A fitted model's guesses for known or invented materials (not calculations):

ML-DFT-r2SCAN run on hexagonal Hf₃Ni₂Zn₃(303̄1) slab in #189 finished: work function φ = 4.02 eV
ML-HSEsol run on CeOTe in P4/nmm finished: estimated band gap = 0.24 eV